Machine-learning estimates, not calculations

Within estimated r²SCAN+rVV10, Pnnm Pd2B(101) with a P-6m2 MoC(10-11) overlayer is found to have a work of separation W_sep of 3.3 J/m².
I4/mmm Hf3Te2(001) on I4/mmm TiGa3(001) was studied in estimated r²SCAN+rVV10, where its work of separation W_sep equals 1.34 J/m².
Within estimated r²SCAN+rVV10, C2/m TaAs2(10-1) on I4/mcm TiSb2(101) is found to have a work of separation W_sep of 1.62 J/m².
Within estimated r²SCAN+rVV10, P6/mmm YbSi2(10-11) with a Pm-3m TmMg(110) overlayer is found to have a work of separation W_sep of 2.19 J/m².